ML estimates (not first-principles results).

## Fm-3m Pt(111) on Pnma GeSe(001)
ML-r2SCAN+rVV10 results
remark: this method failed a lab check
work of separation: 1.91 J/m2

## a-AsPTeSe (atomic ratio As:P:Te:Se = 45:3:27:25)
ML-r2SCAN+rVV10 results
remark: a learned potential made the glass
formation energy per atom: 0.06 eV atom⁻¹

## SSr5Te4 (R3m, #160)
ML-r2SCAN+rVV10 results
ΔE_f: -2.01 eV atom⁻¹

## C12ClLi8N3OS (P-1, #2)
ML-hybrid DFT (HSE06) results
predicted energy gap: 2.30 eV

## Y4Cu3Ni9Sn6Se31 (P42/nnm)
ML-hybrid DFT (HSE06) results
predicted energy gap: 0.00 eV

## Fe(110) on ZrSi(210) (FeB structure)
ML-r2SCAN+rVV10 results
remark: this method failed a lab check
work of separation: 3.61 J/m2

## hexagonal Y5Ge3(0001) on top of hexagonal WSe2(0001)
ML-r2SCAN+rVV10 results
remark: this method failed a lab check
work of separation: 1.21 J/m2

## film of rhombohedral CdCl2(0001) on tetragonal InGaP2(100) [zincblende (110)]
ML-r2SCAN+rVV10 with HSE06 band edges results
ΔE_v (CdCl2 relative to InGaP2): -3.50 eV

## SiGe(100) with a ZrCr2 overlayer
ML-r2SCAN with HSE06 band edges results
remark: this method failed a lab check
barrier height Φ_Bn: 0.52 eV

## yttrium aluminum silicide (Y2Al3Si) (Pmm2, #25), (111) facet
ML-BEEF-vdW, on RPBE's structures results
S adsorption energy (BEEF-vdW): -2.30 eV

## As5La3O5Pd5Sc2 (P4mm, #99), (001) facet
ML-DFT (r2SCAN) results
surface energy γ: 0.94 J/m2

## lanthanum palladium silver germanide (La2Pd4AgGe3) (P-4m2, #115)
ML-DFT (r2SCAN) results
predicted energy gap: 0.00 eV

## BaZr2AgSi (I4mm)
ML-DFT (r2SCAN) results
predicted energy gap: 0.00 eV

## monolayer HfS2 on Al(110)
ML-r2SCAN+rVV10 with HSE06 band edges results
remark: this method failed a lab check
barrier height Φ_Bn: 0.26 eV

## Pt(100)/1L ZrNCl contact
ML-r2SCAN+rVV10 with HSE06 band edges results
remark: this method failed a lab check
barrier height Φ_Bn: 0.51 eV

## FeGe2O6Zn (P2_1/c, #14)
ML-hybrid DFT (HSE06) results
high-frequency dielectric constant ε_∞: 3.51

## amorphous C44Si56 at 2.861 g/cm³
ML-DFT (r2SCAN) results
remark: a learned potential made the glass
ε(0): 14.2

## Ge2O12PbSn2Th (P-31m, #162), (10-11) facet
ML-DFT (r2SCAN) results
ionisation energy: 7.14 eV

## Al2Ca3S4SiTe8Zr2 (P2_1/c, #14)
ML-r2SCAN+U, with HSE06's ε∞ results
static dielectric constant: 15.6

## monolayer InSe on CoSi2(110)
ML-r2SCAN+rVV10 results
work per unit area to rigidly separate the interface: 0.61 J/m2

## a-GeSiSbSeS (atomic ratio Ge:Si:Sb:Se:S = 27:7:5:13:48)
ML-r2SCAN+D3 results
remark: a learned potential made the glass
formation energy per atom: -0.30 eV atom⁻¹

## a-BN:H (54 at.% B, 28 at.% N and 18 at.% H, 2.031 g/cm3)
ML-r2SCAN+rVV10 results
remark: a learned potential made the glass
E: 177 GPa

## Pd(111) coating on N-terminated Ta2N(11−21) (ε-Fe2N structure)
ML-r2SCAN+rVV10 results
remark: this method failed a lab check
work of separation: 3.05 J/m2

## cubic CaO(100) contacted by rock-salt LaBi(100), fit 2
ML-r2SCAN+rVV10 with HSE06 band edges results
remark: this method failed a lab check
barrier height Φ_Bn: 2.32 eV